These calculated values have been blurred a little, so none is exact.

Going by approximate HSE, the (1+/0) level relative to the valence band maximum for P on Si's site next to Zn on Si's site in diamond cubic Si (Fd-3m) (remark: at or just beyond a band edge in HSE06) should be about -0.04 eV.
For the Vac_{Al}–Vac_{O} center in rhombohedral AlLaO3 (R-3c, #167), approximate HSE gives the binding energy of the complex (positive means attraction) for n-type limit, E_F = E_c as about 0.2 eV.
In this work, the binding energy of the complex (positive means attraction) for neutral pair from neutral constituents for Ca on Al's site next to Hf on Al's site in α-Al2O3 (R-3c) at the approximate HSE level is 6.44 eV.
Modelling the trigonal BaMg2Sb2(0001)/rhombohedral double perovskite Ba2BiSbO6(0001) heterointerface with approximate r²SCAN+rVV10 with HSE06 band edges, one finds that the electron barrier from Ba2BiSbO6 into BaMg2Sb2 is about -0.33 eV.
The approximate HSE prediction for the migration barrier in the (0 0 1) plane of interstitial hydrogen diffusion in anatase TiO2 (I41/amd, #141, charge state +1) is 0.9 eV.
The value we adopt for the approximate HSE06 + spin-orbit coupling electron barrier from Al0.375Ga0.625P into Al0.8125Ga0.1875As0.1875P0.8125 of the Ga0.625Al0.375P–Al0.8125Ga0.1875As0.1875P0.8125 heterointerface on GaP(110) is about 0.01 eV.
The value we adopt for the approximate r²SCAN energy change on moving the impurity from the interior of GaAs to the interior of In0.5Ga0.5P of a substitutional Cd impurity (Ga or In site) at the In0.5Ga0.5P/GaAs(001) interface (1.56 x 10^14 cm^-2) is about 0.0 eV.
Approximate HSE puts the ΔE_m ([0 1 0] direction) for Ag migration by the interstitial mechanism in InGaZnO4 (P2/m, ordered crystalline, charge +2, unpaired electrons: 1) (remark: In r2SCAN a form with the displaced host atom further from the guest, or the host further rearranged, lies up to 0.2 eV below the lowest compact form) at about 0.85 eV.
The approximate r²SCAN value of the 3D migration energy barrier E_m for interstitial lanthanum diffusion in zinc-blende GaP (F-43m, #216, charge state +3) is 0.78 eV.
As for the InAs–GaSb0.3125As0.6875 heterointerface on InP(001), the electron barrier from InAs into GaAs0.6875Sb0.3125 with approximate HSE06 + spin-orbit coupling comes out at 0.5 eV.
The approximate HSE value of the binding energy of the complex (positive means attraction) for neutral pair from neutral constituents for the Vac_{Zn}–Vac_{Zn} center in zinc-blende ZnS (F-43m, #216) (remark: v_Zn–v_Zn(0) can rearrange into a lower defect; v_Zn–v_Zn can rearrange into a lower defect) is about 0.92 eV.
With approximate HSE, the maximum E_saddle among steps that move the dopant for Ga migration by the vacancy mechanism in MgO (Fm-3m, rock-salt, on Mg's site, paired with a vacancy of Mg, charge -1) is 1.9 eV.
The entry for the largely disordered AuLu/a-ZrO2 interface, with 2 interfacial O atoms per nm² (remark: a learned potential made the glass) records the approximate r²SCAN unrelaxed work of adhesion as about 4.23 J/m2.
For the Ge_{Ga}–N_{O} center in monoclinic Ga2O3 (remark: Ge_Ga–N_O(+5) is lower with its parts further apart; Ge_Ga–N_O(+5) may not be converged; the host may rearrange around Ge_Ga–N_O(+3)), approximate r²SCAN gives the (5+/3+) level relative to the valence band maximum as -0.81 eV.
The approximate PBE0 functional places the binding energy of the complex (positive means attraction) for C_{O}²⁻ + Nb_{Hf}¹⁻ -> (C_{O}-Nb_{Hf})³⁻ for the C_{O}–Nb_{Hf} center in m-HfO2 at about -0.2 eV.
In the approximate HSE description of Al on Ge's site next to Al on Ge's site in alpha-quartz GeO2 (P3121), the (1-/2-) level's depth below the conduction band minimum is about 2.57 eV.
The value we adopt for the approximate HSE binding energy of the complex (positive means attraction) for neutral pair from neutral constituents of Si on Al's site next to interstitial H in α-Al2O3 (R-3c) is 2.7 eV.
